hexagonal Bi2AlZr3Hf3 (space group P-62m) | ML-r²SCAN | interband ε<sub>2</sub> at 0.5 eV 32.0